# Machine-learning estimates for possibly hypothetical materials (not simulated directly)

| Crystal | Theory | Remark | Effective work function [eV] |
|---|---|---|---|
| film of crystalline HfOsC2 on a-Al2O3 | ML-DFT (r2SCAN) | a learned potential made the glass; this method failed a lab check | 4.09 |
| crystalline Hf3YC4 on amorphous HfSiO4 with 2 O/nm² between them | ML-DFT (r2SCAN) | a learned potential made the glass; this method failed a lab check | 3.76 |
| crystalline MoNbN2 on amorphous ZrO2 with 4.5 O/nm² between them | ML-DFT (r2SCAN) | a learned potential made the glass; this method failed a lab check | 4.81 |
| film of MnRu on a-HfO2 | ML-DFT (r2SCAN) | a learned potential made the glass; this method failed a lab check | 4.27 |
| AuMn on amorphous SiO2 | ML-DFT (r2SCAN) | a learned potential made the glass; this method failed a lab check | 4.52 |
| film of Os3Pt on a-HfO2 | ML-DFT (r2SCAN) | a learned potential made the glass; this method failed a lab check | 4.60 |
| film of BeMg on a-Al2O3 | ML-DFT (r2SCAN) | a learned potential made the glass; this method failed a lab check | 3.39 |
| MnNb on amorphous ZrO2 | ML-DFT (r2SCAN) | a learned potential made the glass; this method failed a lab check | 3.94 |